ML-evGW0 predicts that Ba7Ca3Te8Pb14S16 (C2/c) has an estimated E_gap of 1.77 eV.

ML-HSE predicts that Mg2V4As2Pt3O17 (Cm, #8) has an estimated E_gap of 1.84 eV.

ML-HSE predicts that Ca2CdBiSb (calcium cadmium bismuth antimonide) (Cmc2_1, #36) has an estimated E_gap of 0.65 eV.

ML-HSE gives KCd2F5·2H2O (Immm, #71) an estimated E_gap of 5.50 eV.

ML-HSE predicts that Ta4Co4Ge7 (tantalum cobalt germanide) (I4/mmm, #139) has an estimated E_gap of 0.00 eV.

ML-HSE gives Sc5Cu2Sb (scandium copper antimonide) (I4/mcm, #140) an estimated E_gap of 0.00 eV.

ML-G0W0 with spin-orbit coupling predicts that CuAl2SiAs4 (I-42m) has an estimated E_gap of 0.30 eV.

ML-HSE predicts that CuBe2CoO4 (copper beryllium cobalt oxide) (Pnnm, #58) has an estimated E_gap of 3.39 eV.